# Values estimated by a neural network for materials that may not exist (not simulated directly)

With ML-DFT-r2SCAN, we obtain for F4Ir4Cu (space group Pc) a predicted band gap of 0.0 eV.
Calculations on Zr2LiSnSe2 (space group Immm, orthorhombic) with ML-DFT-r2SCAN yield a predicted band gap of 0.0 eV.
Calculations on the (10-10) surface plane of NbCoTi (space group P-62m, hexagonal) with ML-DFT-r2SCAN yield a surface energy of 2.5 J/m².
Calculations on a native S interstitial in Sb4O2S3 (space group P-1, triclinic) with ML-r2SCAN+rVV10 with HSE06 band edges (remark: further charges may be stable) yield a transition level above valence band (+1/0) of 0.4 eV.
With ML-DFT-r2SCAN, we obtain for ScI3 (space group R-3c, rhombohedral) a bulk modulus of 15 GPa.
Calculations on VSn2 on AlGaN2(000-1) with ML-DFT-r2SCAN yield an interface energy of 1.6 J/m².
With ML-DFT-r2SCAN, we obtain for WOs2Zn (space group Fm-3m, cubic) a formation energy of 0.0 eV per atom.
Calculations on a substitutional Sc impurity at the Y site in BaY4Si5O17 (space group P2_1/m, monoclinic) with ML-r2SCAN with HSE06 band edges (remark: further charges may be stable) yield a transition level above valence band (+1/0) of 0.8 eV.
Calculations on Sn in contact with HfSiO4 with ML-DFT-r2SCAN (remark: a learned potential made the glass) yield a unrelaxed work of separation of 0.3 J/m².
With ML-DFT-PBEsol, we obtain for CaPdSb2 (space group P4/mmm, tetragonal) a phonon-limited resistivity at 300 K of 34 μΩ cm.
Calculations on a dilute Ge solute in Ta (space group Im-3m) with ML-DFT-r2SCAN yield a heat of solution from its element of -0.6 eV.
With ML-r2SCAN+rVV10 with HSE06 band edges, we obtain for the cubic V3Sb(110)/B1 LiF(100) interface (remark: this method failed a lab check) an electron barrier of 4.3 eV.
With ML-DFT-r2SCAN, we obtain for AlP(110) covered by Au3Cu an interface energy of 0.7 J/m².
With ML-HSE06 with spin–orbit coupling, we obtain for the In0.3125Ga0.6875As0.1875Sb0.8125–In0.3125Al0.6875As heterointerface (substrate: In0.5Ga0.5Sb(001)) (remark: this method failed a lab check) a hole barrier from the first layer into the second of 0.5 eV.
With ML-r2SCAN+rVV10 with HSE06 band edges, we obtain for a substitutional Mg impurity at the Cu site in CuSbS3 (space group R-3, rhombohedral) (at the allowed chemical potentials that minimize its formation energy) (remark: further charges may be stable) a formation energy with Fermi level in mid gap of 0.1 eV.
Calculations on a substitutional C impurity at the O site in Ag2PO3F (space group C2/c, monoclinic) with ML-DD-RSH-CAM (remark: further charges may be stable) yield a transition level above valence band (0/-1) of 2.8 eV.
With ML-DFT-HSE06, we obtain for Sr4Nb2O9 (space group P321, trigonal) a static dielectric constant of 15.
With ML-r2SCAN+rVV10, we obtain for the rhombohedral GeTe(11-20)/tetragonal HfH2(101) interface (remark: this method failed a lab check) a work of separation of 1.3 J/m².
With ML-DFT-HSE06, we obtain for Gd2WO6 (space group P2/c, monoclinic) an electronic permittivity of 4.4.
With ML-DFT-PBEsol, we obtain for Sc21Zn8Hg3P8 (space group I-4) a shear modulus of 48 GPa.
Calculations on a neutral Mn vacancy in MnNiCu2 (space group I-4m2) (Mn-rich) with ML-DFT-r2SCAN yield a formation energy of 1.7 eV.
Calculations on N on O's site in SeO3 (space group R-3c) with ML-DFT-HSE06 (remark: further charges may be stable) yield a transition level above valence band (+1/0) of 1.2 eV.
Calculations on amorphous Sc45Si30Ta25 oxide with ML-DFT-r2SCAN (remark: a learned potential made the glass) yield a predicted gap with tail states of 4.0 eV.
Calculations on the (3-1-21) surface plane of VFe8 (space group R-3, rhombohedral) with ML-DFT-r2SCAN yield a work function of 4.0 eV.
With ML-DFT-r2SCAN, we obtain for the (010) surface plane of LaCu5Ge3 (space group Cmcm, orthorhombic) an adsorption energy of F by r2SCAN of -1.7 eV.
Calculations on the (011) surface plane of Sc3SeP2 (space group Immm, orthorhombic) with ML-DFT-r2SCAN yield a surface energy of 1.2 J/m².
Calculations on Ba2TiO4 (space group I4/mmm, tetragonal) with ML-QSGW yield a predicted band gap of 4.9 eV.
Calculations on BBi3O6 (space group Ia-3, cubic) with ML-DFT-r2SCAN yield a shear modulus of 31 GPa.
With ML-DFT-r2SCAN, we obtain for AlSn3Ru3 (space group C2/c, monoclinic) a bulk modulus of 151 GPa.
With ML-RPBE, we obtain for the (120) surface plane of Sc3Mg2Tc (space group Cmmm, orthorhombic) an adsorption energy of C by RPBE of 1.2 eV.
Calculations on the rutile-type RuO2(101)/trigonal SrMg2Sb2(0001) interface with ML-r2SCAN+rVV10 with HSE06 band edges (remark: this method failed a lab check) yield an electron barrier of 1.0 eV.
Calculations on the (001) surface plane of LaMg9Zn2 (space group I4_1/amd, tetragonal) with ML-RPBE yield an adsorption energy of H by RPBE of -0.3 eV.